The following values are all machine-learning estimates of the named functional's results, rather than calculations or measurements. Some random noise has been added.

With surrogate HSE06, the interstitial trapping energy for hafnium at an interstitial site attached to a vacancy with two Ga on neighbouring lattice sites in Si (remark: all defects neutral) is 2.61 eV.
Applied to a defect pair of vanadium in an interstitial position and a Sb atom occupying an O lattice site in beta-Ga2O3, surrogate HSE06 gives the binding energy of the complex (isolated defects minus complex) for neutral defects as 2.34 eV.
With the surrogate r2SCAN functional, the interface segregation energy (lowest-energy interface site minus semiconductor bulk site) for the titanium interstitial where Pb meets Si(001) (remark: an idealized interface) works out to about -0.6 eV.
Property: cumulative binding energy; system: the C3MgV complex in diamond-cubic Ge (Fd-3m) (remark: all defects neutral); surrogate HSE06 value: 2.7 eV.
[surrogate HSE06] The E_bind (positive = bound) for neutral pair from neutral constituents for the P(Se)–Sn(Zn) center in Se1 Zn1 is about 3.1 eV.
For reference, the surrogate r2SCAN+rVV10 interfacial work of separation for the In(101)/MoB2(10-14) interface after the addition of 2/3 ML of fluorine (remark: this method has passed no lab check, and failed one on pairs that react) is about 1.34 J/m^2.
Surrogate HSE06 predicts the E_bind for neutral pair from neutral constituents (energy cost of separating the pair) for the N-Li pair (N(i)–Li(Zr)) in zircon (ZrSiO4) to be 4.0 eV.
